YReSi₃ [I4mm, no. 107]; ML-PBEsol + SOC; bulk resistivity at room temperature 39 micro-ohm cm
FrIn₅Se₈ [C2/m, no. 12]; ML-r²SCAN+rVV10; predicted band-gap energy 1.1 eV